Neural-network predictions:

ML-r²SCAN+rVV10 run on CaCr2Te4 (Fd-3m) finished: m_e* = 0.7 m0
ML-r²SCAN+rVV10 run on MgHgSn2Sb4 (I-42m) finished: estimated electronic band gap = 0.0 eV